Surrogate-model predictions

With ML-r2SCAN+rVV10, we obtain for t-ZrO2(001) on top of BaNiF6(10-10) a work of interfacial separation of 0.58 J m-2.
With ML-r2SCAN+rVV10, we obtain for Te2O5(100) on top of Ag2BaGeS4(110) a work of interfacial separation of 0.99 J m-2.
With ML-r2SCAN+rVV10, we obtain for BaTiF6(01-12) on top of TbN(100) a work of interfacial separation of 0.88 J m-2.
With ML-r2SCAN+rVV10, we obtain for IrO2(110) on top of TiRu(110) a work of interfacial separation of 5.07 J m-2.